A fitted model's guesses for real and hypothetical materials (not calculations)

* film of MoRh3 on SiGe(001): ML-r²SCAN with HSE06 band edges (remark: this method failed a lab check) Schottky barrier Φ_n 0.76 eV
* film of CoPt on GaN(000-1): ML-r²SCAN with HSE06 band edges (remark: this method failed a lab check) Schottky barrier Φ_n 1.25 eV
* film of Sr5Ge3 on AlSb(001): ML-r²SCAN with HSE06 band edges (remark: this method failed a lab check) Schottky barrier Φ_n 0.77 eV
* film of NbPtSi on Ga2AsSb(110): ML-r²SCAN with HSE06 band edges (remark: this method failed a lab check) Schottky barrier Φ_n 0.11 eV
* HfMo2 on ZnS(110): ML-r²SCAN with HSE06 band edges (remark: this method failed a lab check) Schottky barrier Φ_n 1.04 eV
* film of Pd2Si on AlGaN2(0001): ML-r²SCAN with HSE06 band edges (remark: this method failed a lab check) Schottky barrier Φ_n 1.95 eV
* film of SrVO3 on InAs(001): ML-r²SCAN with HSE06 band edges (remark: this method failed a lab check) Schottky barrier Φ_n -0.43 eV
* YZn12 on AlGaN2(0001): ML-r²SCAN with HSE06 band edges (remark: this method failed a lab check) Schottky barrier Φ_n 1.86 eV
* film of LaRh2 on Ge(111): ML-r²SCAN with HSE06 band edges (remark: this method failed a lab check) Schottky barrier Φ_n 0.52 eV
* film of HfMo2 on c-BN(001): ML-r²SCAN with HSE06 band edges (remark: this method failed a lab check) Schottky barrier Φ_n 3.41 eV
* film of ZrSi on O-terminated diamond(110): ML-r²SCAN with HSE06 band edges (remark: this method failed a lab check) Schottky barrier Φ_n 3.10 eV
* film of Zr2Ni on Ge(001): ML-r²SCAN with HSE06 band edges (remark: this method failed a lab check) Schottky barrier Φ_n 0.45 eV
* film of Pt on O-terminated diamond(110): ML-r²SCAN with HSE06 band edges (remark: this method failed a lab check) Schottky barrier Φ_n 2.82 eV
* film of PtSn2 on Si(001), with Te segregation: ML-r²SCAN with HSE06 band edges (remark: this method failed a lab check) Schottky barrier Φ_n 0.49 eV
* film of Mg3La on InGaP2(001): ML-r²SCAN with HSE06 band edges (remark: this method failed a lab check) Schottky barrier Φ_n 0.50 eV
* film of V on α-Ga2O3(11-20): ML-r²SCAN with HSE06 band edges (remark: this method failed a lab check) Schottky barrier Φ_n 0.17 eV
* TaB on Ge(110): ML-r²SCAN with HSE06 band edges (remark: this method failed a lab check) Schottky barrier Φ_n 0.49 eV
* film of VIr3 on AlGaN2(0001): ML-r²SCAN with HSE06 band edges (remark: this method failed a lab check) Schottky barrier Φ_n 2.35 eV
* film of Au5Sn on 6H-SiC(000-1): ML-r²SCAN with HSE06 band edges (remark: this method failed a lab check) Schottky barrier Φ_n 0.98 eV
* film of TaB on 3C-SiC(110): ML-r²SCAN with HSE06 band edges (remark: this method failed a lab check) Schottky barrier Φ_n 0.62 eV
* Ta2Co on N-terminated diamond(110): ML-r²SCAN with HSE06 band edges (remark: this method failed a lab check) Schottky barrier Φ_n 2.64 eV
* InBi on N-terminated diamond(001): ML-r²SCAN with HSE06 band edges (remark: this method failed a lab check) Schottky barrier Φ_n 3.42 eV
* film of PtGe2 on AlGaSb2(110): ML-r²SCAN with HSE06 band edges (remark: this method failed a lab check) Schottky barrier Φ_n 0.54 eV
* film of Mo3Si on β-Ga2O3(-201): ML-r²SCAN with HSE06 band edges (remark: this method failed a lab check) Schottky barrier Φ_n 0.03 eV